Estimates, from a fitted model

# ML-estimated elastic constant C11 [GPa]; ML-estimated thermal conductivity k [W/(m K)]; ML-estimated melting point T_m [K]
Ni$_{0.97}$Al$_{0.03}$: 259, 112, 1659
FeAuCu2: 161, 46.1, 1165
MgCu: 87, 195, 1020
Ba$_3$N$_2$ (barium nitride): 61, 1.12, 1203
Fe0.39Co0.61: 234, 124, 1744
hexagonal F1 P3 Sr5 (space group P6$_3$/mcm, no. 193): 92, 1.25, 1750
Ni2 O2 Sm1 V1: 252, 2.74, 1767
Br9 Ga2 Ni1 Rb1: 26.6, 0.68, 631
SbSe: 77, 1.03, 886
Zn$_{0.96}$Cd$_{0.04}$S: 110, 10.2, 1814
Ca2 O13 P2 Si3: 191, 3.40, 1515
Ir$_{0.2}$Rh$_{0.8}$: 450, 131, 2151
F10 Ni3 Sn1: 118, 3.17, 1262
Pd1 Si4: 194, 19.2, 1083
Ir$_{0.46}$Pt$_{0.54}$: 462, 84, 2147
Ba4 Sb4 Ti1: 54, 0.89, 1479
Na4 Nd6 O24 S3 Te8: 90, 1.19, 1146
LiCl$_{0.01}$Br$_{0.99}$: 39.7, 1.58, 811
Cd3 Cs3 F12 Y1: 85, 0.92, 1139
CuF (cuprous fluoride): 76, 2.26, 867
cubic Co$_{1.1}$Ni$_{2.9}$ (space group Pm$\bar{3}$m, no. 221): 261, 146, 1668
cubic Co$_{0.9}$Mn$_{0.1}$ (space group Im$\bar{3}$m, no. 229): 233, 65, 1640
Bi2 S1: 83, 0.88, 831
Zn0.74Fe0.18Mg0.08In1.61Bi0.38O4 (space group Fd-3m): 209, 3.02, 1657
Ce2 Co1 Ga6: 148, 14.2, 1368
Cs1 O3 Ta1: 160, 3.24, 1673
rhombohedral As1 Te3 Tl3 (space group R3m, no. 160): 27.5, 0.374, 575
Fe1 Sb4: 154, 2.09, 954
Co1 Cu1 Li1: 123, 37.7, 958
Os$_{0.6}$Pt$_{0.4}$: 604, 61, 2448
GaFe4Si12: 274, 10.1, 1374
rhombohedral Nb$_{1.78}$Cu$_{11.22}$ (space group R$\bar{3}$m, no. 166): 219, 40.4, 1273